ML-r²SCANh gives BiLiSe2 (P-421m) a static dielectric constant of 69.
ML-r²SCAN, with HSE06's ε∞ gives CoCrWO6 (P312) a static dielectric constant of 19.9.
ML-HSE06 predicts that Sr4Gd2O7 (P21/c) has a static dielectric constant of 19.5.
ML-r²SCAN predicts that PbScO(BO3) (Pnma) has a static dielectric constant of 17.4.